Calculated results with some random noise added

approximate HSE06 gives C at an O site next to Y on the Hf site in HfO2 [Pca21] a binding energy associated with C_O(-2) + Y_Hf(-1) → C_O–Y_Hf(-3) of -0.83 eV. approximate HSE06 predicts that Si in place of one Zr atom beside a Cl_O substitution in monoclinic ZrO2 (remark: the host may rearrange around Cl_O–Si_Zr(+3)) has a binding energy associated with Cl_O(+2) + Si_Zr(+1) → Cl_O–Si_Zr(+3) of 1.47 eV.